Estimates for ideal, clean interfaces

When a SiO2(001) (P41212)/HfGeO4(001) (I41/a) junction is calculated with ML-predicted r²SCAN+rVV10, the separation work is 2.77 J/m2.

When a Ti3SiC2(0001) (P63/mmc)/Nb2B3(010) (Cmcm) junction is calculated with ML-predicted r²SCAN+rVV10, the separation work is 4.24 J/m2.

We ran ML-predicted r²SCAN+rVV10 on a Fe(100) (Im-3m)/MoO2(10-1) (P21/c) junction and found that its separation work is 2.54 J/m2.

When a FePt(100) (P4/mmm)/MgAu(110) (Pm-3m) junction is calculated with ML-predicted r²SCAN+rVV10, the separation work is 3.07 J/m2.

When P63/mmc Zr(10-10) on P63/mmc Hf(0001) is calculated with ML-predicted r²SCAN+rVV10, the separation work is 3.61 J/m2.

We ran ML-predicted r²SCAN+rVV10 on a PrPt2(110) (Fd-3m)/WB2(0001) (P63/mmc) junction and found that its separation work is 4.01 J/m2.

When a LaCuO3(01-12) (R-3c)/RuS2(100) (Pa-3) junction is calculated with ML-predicted r²SCAN+rVV10 (remark: this method failed a lab check: work of separation), the separation work is 2.3 J/m2.

When a PtGe2(010) (Pnnm)/BaSe(100) (Fm-3m) junction is calculated with ML-predicted r²SCAN+rVV10 (remark: this method failed a lab check: work of separation), the separation work is 0.59 J/m2.

We ran ML-predicted r²SCAN+rVV10 on a Pt(100) (Fm-3m)/NiSi(111) (Pnma) junction and found that its separation work is 4.79 J/m2.

When an InGaAs2(100) (P-4m2) [zincblende (110)]/WSe2(0001) (P63/mmc) junction is calculated with ML-predicted r²SCAN+rVV10, the separation work is 0.3 J/m2.

When a BaNb7O9(001) (P4/mmm)/YPd3(100) (Pm-3m) junction is calculated with ML-predicted r²SCAN+rVV10, the separation work is 2.29 J/m2.

We ran ML-predicted r²SCAN+rVV10 on a Ta4AlC3(0001) (P63/mmc)/Co2FeAl(110) (Fm-3m) junction and found that its separation work is 4.93 J/m2.

When Im-3m Cs(110) on P3112 V6C5(0001) is calculated with ML-predicted r²SCAN+rVV10, the separation work is 1.07 J/m2.

When F-43m ZnTe(111)B on R-3 MnTiO3(0001) is calculated with ML-predicted r²SCAN+rVV10, the separation work is 0.78 J/m2.

We ran ML-predicted r²SCAN+rVV10 on P63/mmc Hf(10-10) on I4/mcm Ir3Si(001) and found that its separation work is 6.02 J/m2.

We ran ML-predicted r²SCAN+rVV10 on a Ti3AlC(100) (Pm-3m)/Fe3Al(110) (Fm-3m) junction and found that its separation work is 3.81 J/m2.